The following values are all machine-learning estimates of the named functional's results, rather than calculations or measurements. Some random noise has been added.

For a complex of one vacancy and four P on adjoining lattice sites in diamond-cubic Ge (No. 227) after capturing the Ru_i defect, the sequential binding energy (energy with which the preformed neutral cluster holds one further neutral interstitial) at the surrogate HSE06 hybrid DFT level of theory is 4.01 eV.
Within surrogate r2SCAN meta-GGA, the segregation energy (final minus initial energy as the dopant leaves the semiconductor interior for the best interface site) for an extra vanadium atom between lattice sites where Ni₂Si meets Ge(001) (remark: an idealized interface) comes to about -1.74 eV.
For the antimony–niobium complex (Sb_Se–Nb_i) in 2H-tungsten diselenide, the association energy for neutral pair from neutral constituents (energy cost of separating the pair) expected from surrogate HSE06 hybrid DFT is about 1.7 eV.
For reference, the surrogate HSE06 hybrid DFT vacancy-dopant cluster binding energy (amount by which the neutral cluster lies below all its isolated neutral parts) for a vacant site bordered by one B and three Bi in substitutional positions in diamond-cubic germanium is 5.1 eV.
[surrogate r2SCAN+rVV10] The work of separation after relaxation for the Ni(001)/PtCoO₂(011̄2) (delafossite type) junction incorporating 5.1e14 S atoms per square centimetre (remark: this method has passed no lab check, and failed one on pairs that react) is 1.19 J/m².
We consider the Cl_i defect where Eu meets Si(001) (remark: an idealized interface), for which the surrogate r2SCAN meta-GGA segregation energy (dopant energy at the best interface site minus that inside the semiconductor) is -7.1 eV.
As for the V_Sb–Pt_Ga center in GaSb-I, the association energy (neutral pair from neutral constituents, energy cost of separating the pair) with surrogate HSE06 hybrid DFT comes out at 1.70 eV.
At the surrogate r2SCAN meta-GGA level, the interface segregation energy for Te on the Si sublattice located at the Si(001)/a-Ho₂Si₂O₇ boundary (remark: an idealized interface; a learned potential made the glass) is about -1.36 eV.
The surrogate r2SCAN meta-GGA prediction for the relaxed work of separation (impurity left on the energetically preferred surface) of the Pd(111)/Ti-ended TiB₂(0001) (aluminium diboride type) interface after the addition of Ti at a coverage of 0.33 ML (remark: not checked against measurements) is 3.4 J/m².
We consider interstitial Au next to interstitial N in zinc-blende SiGe (F-43m, an ordered alloy), for which the surrogate HSE06 hybrid DFT binding energy (positive if they attract) (between neutral defects) is 1.77 eV.
In this work, the stepwise interstitial binding energy for the complex formed when an interstitial B atom joins the vacancy-centred P3V cluster in diamond-cubic Ge (remark: all defects neutral) at the surrogate HSE06 hybrid DFT level is 3.57 eV.
When a vacancy with four Ga on neighbouring lattice sites in germanium is treated with surrogate HSE06 hybrid DFT, the total association energy (energy released when the vacancy and all dopants come together, all species neutral) is 1.79 eV.
Within surrogate r2SCAN meta-GGA, the segregation energy (negative when the best interface site is more stable than a site inside the semiconductor) for the Mg-on-Si substitution at the interface between ReSi and Si(111) (remark: an idealized interface) comes to -3.50 eV.
If surrogate r2SCAN meta-GGA is used for substitutional B at the buried interface of LaIr₅-covered Si(111) (remark: an idealized interface), the resulting minimum segregation energy (interface minus semiconductor interior, at the most favourable site) is -0.90 eV.
In the case of an interface holding C at an areal density of 14.5 nm^-2 between Cu(111) and Ni₂Si(210) (Co2Si type) (remark: this method has passed no lab check, and failed one on pairs that react), the relaxed adhesion energy (work per area to split the interface, minimized over which surface keeps the impurity) from surrogate r2SCAN+rVV10 is 2.12 J/m².
Going by surrogate HSE06 hybrid DFT, the complex binding energy (neutral defects, isolated defects minus complex) for Ca on Si's site next to S on Ge's site in zinc-blende SiGe (F-43m, an ordered alloy) should be 3.0 eV.
For a pair made of Te at the O position and interstitial Sc in ZrHfO<sub>4</sub> (Pc, alloy in an ordered configuration), the binding energy (positive if they attract) (between neutral defects) expected from surrogate HSE06 hybrid DFT is about 0.4 eV.
[surrogate r2SCAN+rVV10] The relaxed adhesion energy (work per area to split the interface, minimized over which surface keeps the impurity) for a layer of TiN(001) on a substrate of RuSi(110) (caesium chloride type) with 12.1 atoms/nm² of Mg sandwiched between them (remark: this method has passed no lab check, and failed one on pairs that react) is about 1.7 J/m².
